{"formula": "tetragonal Al₄GeSiTe₂", "sg": "I4̄2m", "xc": "ML-r2SCAN+rVV10", "valence-band hole effective mass [m₀]": 0.45}
{"formula": "triclinic CsRbGeCl₂F₄", "sg": "P1̄", "xc": "ML-r2SCAN+rVV10", "valence-band hole effective mass [m₀]": 9.0}